P42/mnm TaO2(100) on F-43m SiC(100), fit 2 by ML-r2SCAN+rVV10 with HSE06 band edges (remark: this method failed a lab check) → n-SBH 0.71 eV
BaYbCo4O7 (space group No. 9) by ML-r2SCAN+U → CBM effective mass 31 m_e
solid solution of chromium in cobalt at a temperature of 900 K by ML-r²SCAN → grain boundary segregation free energy -0.20 eV
crystalline Pd3Mo deposited on a-HfO2 by ML-r²SCAN (remark: a learned potential made the glass) → rigid work of separation 1.92 J/m^2